Surrogate-model predictions

According to surrogate r2SCAN+rVV10, Pnma SrSnO3(010) on I41/a BaMoO4(001) has a work of separation of 1.34 J/m².

According to surrogate r2SCAN+rVV10, tetragonal TaMoN (001) on top of monoclinic TaS3 (10-2) has a work of separation of 0.77 J/m².

According to surrogate r2SCAN+rVV10, Fd-3m SrPd2(111) on Pm-3m RuAl(100) has a work of separation of 2.76 J/m².

At the surrogate r2SCAN+rVV10 level, I4/mcm Nb5Ge3(110) on R-3m Sr3P2O8(01-12) (remark: this method failed a lab check: work of separation) shows a work of separation of 1.56 J/m².

According to surrogate r2SCAN+rVV10, cubic Al (110) on top of W (111) [Im-3m] has a work of separation of 4.77 J/m².

At the surrogate r2SCAN+rVV10 level, Fm-3m Pt(111) on Fm-3m GeTe(110) (remark: this method failed a lab check: work of separation) shows a work of separation of 2.25 J/m².

According to surrogate r2SCAN+rVV10, Pm-3m BaSnO3(100) on I4/mmm Ca4P2O(001) has a work of separation of 1.74 J/m².

At the surrogate r2SCAN+rVV10 level, monoclinic TiO (20-1) on top of cubic Ar (110) (remark: this method failed a lab check: work of separation) shows a work of separation of 0.19 J/m².

According to surrogate r2SCAN+rVV10, cubic Ca (110) on top of cubic MgAl2O4 (110) (remark: this method failed a lab check: work of separation) has a work of separation of 1.63 J/m².

At the surrogate r2SCAN+rVV10 level, cubic LaSb (100) on top of orthorhombic Pb3O4 (100) (remark: this method failed a lab check: work of separation) shows a work of separation of 1.51 J/m².

According to surrogate r2SCAN+rVV10, cubic TmTl (110) on top of tetragonal SrWO4 (001) (remark: this method failed a lab check: work of separation) has a work of separation of 1.33 J/m².

According to surrogate r2SCAN+rVV10, orthorhombic CoB (210) on top of cubic TbZn (100) has a work of separation of 3.55 J/m².

At the surrogate r2SCAN+rVV10 level, trigonal Se (10-10) on top of hexagonal CuScO2 (11-20) shows a work of separation of 0.56 J/m².

At the surrogate r2SCAN+rVV10 level, hexagonal TiB2 (10-11) on top of orthorhombic GdAlO3 (001) (remark: this method failed a lab check: work of separation) shows a work of separation of 2.07 J/m².

According to surrogate r2SCAN+rVV10, hexagonal PtSn (10-11) on top of rhombohedral CdCl2 (0001) (remark: this method failed a lab check: work of separation) has a work of separation of 0.42 J/m².

At the surrogate r2SCAN+rVV10 level, monoclinic TiO (001) on top of tetragonal CoSn2 (101) shows a work of separation of 1.75 J/m².

At the surrogate r2SCAN+rVV10 level, hexagonal ZrTe (10-10) on top of trigonal Ni2In3 (10-10) shows a work of separation of 0.98 J/m².

According to surrogate r2SCAN+rVV10, hexagonal Cr2AlC (0001) on top of cubic MgIn2S4 (100) (remark: this method failed a lab check: work of separation) has a work of separation of 2.61 J/m².

According to surrogate r2SCAN+rVV10, Y(0001) on Pt-ended PtCoO2(0001) (delafossite structure) (remark: this method has passed no lab check, and failed one on pairs that react) has a work of separation of 5.92 J/m².

According to surrogate r2SCAN+rVV10, orthorhombic YScO3 (001) on top of orthorhombic LaGaO3 (100) has a work of separation of 3.03 J/m².

According to surrogate r2SCAN+rVV10, rhombohedral Bi2Te3 (0001) on top of cubic MnSe (100) has a work of separation of 0.39 J/m².

According to surrogate r2SCAN+rVV10, Cmcm Hf3AlN(001) on Pna21 CdP2(100) (remark: this method failed a lab check: work of separation) has a work of separation of 1.87 J/m².

At the surrogate r2SCAN+rVV10 level, Pnma Co2Si(100) on Pm-3m VTc(110) shows a work of separation of 5.1 J/m².

At the surrogate r2SCAN+rVV10 level, monoclinic MoO2 (010) on top of rhombohedral PtCoO2 (0001) shows a work of separation of 3.69 J/m².

At the surrogate r2SCAN+rVV10 level, Al3Sc(111) on WO2(111) (tugarinovite structure) (remark: this method has passed no lab check, and failed one on pairs that react) shows a work of separation of 1.88 J/m².

At the surrogate r2SCAN+rVV10 level, a Pb (001) coating on Bi2O3 (−101) (remark: this method failed a lab check: a work of adhesion's change between two substrates) shows a work of separation of 0.55 J/m².

At the surrogate r2SCAN+rVV10 level, tetragonal Hf3Si2 (100) on top of cubic TmAu (110) shows a work of separation of 2.77 J/m².

According to surrogate r2SCAN+rVV10, R-3m PtTe(0001) on P4/mmm K2PdCl4(201) (remark: this method failed a lab check: work of separation) has a work of separation of 0.22 J/m².

According to surrogate r2SCAN+rVV10, hexagonal Sm (0001) on top of cubic ThN (100) has a work of separation of 2.17 J/m².

According to surrogate r2SCAN+rVV10, Im-3m Nb(100) on P63/mcm Zr5Al3C(10-10) has a work of separation of 3.54 J/m².

At the surrogate r2SCAN+rVV10 level, orthorhombic Bi2Al4O9 (001) on top of cubic Cu3TaSe4 (100) shows a work of separation of 0.61 J/m².

According to surrogate r2SCAN+rVV10, tetragonal MoO2 (100) on top of monoclinic Pd7Se2 (001) has a work of separation of 0.85 J/m².